Estimated by a model fitted to DFT

Task: estimate the ML-HSE06 result for Nb on Si's site next to Y on Si's site in β-Si3N4 [P63/m].
Answer: E_bind ((Nb(Si)–Y(Si))[2−] formed from Nb(Si)[−] + Y(Si)[−], energy cost of separating the pair) -0.23 eV

Task: estimate the estimated HSE06 result for a defect pair of a Cu interstitial defect and a vanadium interstitial defect in C-type O₃Y₂.
Answer: E_bind (EF = Ev + Eg/2, energy cost of separating the pair) -0.25 eV